Throughout this document, values are a machine-learned model's estimates of what the named functional would produce, not calculations or measurements. Some random noise has been added.

Question: For Au at an interstitial site next to Cl substituting for As in zinc-blende BAs, what is the pair dissociation energy (energy needed to split the neutral pair into isolated neutral defects) in surrogate HSE06? Answer: 3.5 eV.
Turning to the first-neighbour pair formed by an adsorbed Li atom and one Ag atom in place of a host Te atom in monolayer MoTe2, the surrogate HSE06 defect-pair binding energy (all species neutral, positive for attraction) amounts to 1.1 eV.
According to surrogate HSE06, the pair binding strength (energy by which the neutral pair lies below its separate neutral constituents) for the Al-on-Si substitution paired with one Ti atom in place of a host Si atom at nearest-neighbour distance in HfSiO4 (I41/amd) equals 0.90 eV.
Q: What is the surrogate HSE06 binding energy (drop in energy from two distant neutral defects to one neutral pair) for the first-neighbour pair formed by Hf at an interstitial site and the Zn interstitial in 3C-SiC? A: 1.4 eV.
In this work, the pair binding energy (neutral charge states, negative if unbound) for Mg at a site normally held by La directly beside Cl on the O sublattice in rhombohedral LaAlO3 at the surrogate HSE06 level is 5.25 eV.
What does surrogate HSE06 give for the neutral binding energy (referenced to the two isolated neutral defects, positive if pairing is favoured) of the W interstitial as a nearest neighbour of one Si atom in place of a host O atom in SnO2? about 0.03 eV.
Q: What is the surrogate HSE06 neutral-state binding energy for Cu at an interstitial site adjacent to a single P atom replacing O in ZrSiO4? A: about 4.2 eV.
Estimated defect-pair binding energy (all species neutral, positive for attraction) for Ru on the Ga sublattice directly beside S at an interstitial site in GaP (surrogate HSE06): 1.04 eV.
Surrogate HSE06 association energy (energy released on pairing, with all species neutral) for the Y_Ti substitutional defect and one Nb atom in an interstitial position in adjacent positions in the SrTiO3 (I4/mcm) lattice: 4.01 eV.
The surrogate HSE06 functional places the binding energy (cost of moving the two defects far apart, all species neutral) for a complex of a vacancy left by a missing Ga atom and substitutional Y on the Ga site at nearest-neighbour separation in zinc-blende GaSb at about 1.11 eV.
